ML-r2SCAN meta-GGA predicts that Ga₂Bi₄Pd (space group P4₂/mnm, no. 136) has an interband ε2 (2 eV) of 27.0.

ML-r2SCAN+rVV10 predicts that CsHg₂Cl (space group Cmcm, no. 63) has an interband ε2 (2 eV) of 3.20.

ML-r2SCAN meta-GGA gives GaAl₂Ta (space group P4/mmm, no. 123) an interband ε2 (2 eV) of 21.3.

ML-r2SCAN meta-GGA gives TiNbSn2 (space group C2) an interband ε2 (2 eV) of 19.0.

ML-r2SCAN meta-GGA gives HfSb (space group P63/mmc) an interband ε2 (2 eV) of 14.8.

ML-r2SCAN meta-GGA predicts that VClC (space group P3m1, no. 156) has an interband ε2 (2 eV) of 8.6.

ML-r2SCAN+rVV10 predicts that Ce₂PS (space group Pmmn, no. 59) has an interband ε2 (2 eV) of 4.03.

ML-r2SCAN+rVV10 predicts that MgGaSe₂ (space group I4/mcm, no. 140) has an interband ε2 (2 eV) of 1.45.

ML-r2SCAN meta-GGA gives Pd₅Ag₂MgLa (space group I4̄m2, no. 119) an interband ε2 (2 eV) of 18.1.

ML-r2SCAN meta-GGA predicts that Sc2CrNi3 (space group P63/mmc) has an interband ε2 (2 eV) of 23.0.

ML-r2SCAN meta-GGA gives Ca2Sb7 (space group R-3m) an interband ε2 (2 eV) of 26.6.

ML-r2SCAN meta-GGA gives Ca₂Ir₃Zr (space group P6/mmm, no. 191) an interband ε2 (2 eV) of 18.8.

ML-r2SCAN meta-GGA predicts that Sc₂Nb₂Y (space group I4/mmm, no. 139) has an interband ε2 (2 eV) of 20.0.

ML-r2SCAN meta-GGA gives Y2PdAg (space group Fm-3m) an interband ε2 (2 eV) of 5.92.

ML-r2SCAN meta-GGA gives Sc4Co2Al (space group R-3m) an interband ε2 (2 eV) of 17.4.

ML-r2SCAN meta-GGA gives La6In4Sb6IrPt3Rh8 (space group P4/nmm) an interband ε2 (2 eV) of 15.3.

ML-r2SCAN meta-GGA predicts that BiIn₂Ba₆ (space group Immm, no. 71) has an interband ε2 (2 eV) of 11.1.

ML-r2SCAN meta-GGA predicts that Al₅ZnTi₆ (space group Cmmm, no. 65) has an interband ε2 (2 eV) of 18.7.

ML-r2SCAN+rVV10 gives VTc2Sb (space group Fm-3m) an interband ε2 (2 eV) of 42.5.

ML-r2SCAN meta-GGA predicts that Ba₄In₆SiAu₄ (space group C2/m, no. 12) has an interband ε2 (2 eV) of 14.3.

ML-r2SCAN meta-GGA gives PdNi₂Hf (space group Pmmn, no. 59) an interband ε2 (2 eV) of 24.8.

ML-r2SCAN meta-GGA predicts that Zn₈Ca₃Sr (space group R3m, no. 160) has an interband ε2 (2 eV) of 11.4.

ML-r2SCAN meta-GGA predicts that PdZn₆ (space group P4/nbm, no. 125) has an interband ε2 (2 eV) of 26.4.

ML-r2SCAN+rVV10 predicts that TiZn₂Te₄ (space group Pm, no. 6) has an interband ε2 (2 eV) of 7.4.

ML-r2SCAN meta-GGA gives AuPd₂Te₆ (space group P3̄1m, no. 162) an interband ε2 (2 eV) of 17.7.

ML-r2SCAN+rVV10 predicts that CuCaSrSe₃ (space group Cmcm, no. 63) has an interband ε2 (2 eV) of 0.488.

ML-r2SCAN+rVV10 gives Lu₄RhSe₂ (space group C2/m, no. 12) an interband ε2 (2 eV) of 9.7.

ML-r2SCAN meta-GGA gives Y4Mg21GePPt2 (space group Cmc21) an interband ε2 (2 eV) of 18.4.

ML-r2SCAN meta-GGA gives CoSrBN (space group P4/nmm, no. 129) an interband ε2 (2 eV) of 8.9.

ML-r2SCAN meta-GGA predicts that BaCoRuSb2 (space group I-4m2) has an interband ε2 (2 eV) of 13.3.

ML-r2SCAN meta-GGA gives Os₂Ta₂Zr (space group Cmcm, no. 63) an interband ε2 (2 eV) of 26.4.

ML-r2SCAN meta-GGA gives Pd7Rh (space group Fm-3m) an interband ε2 (2 eV) of 19.4.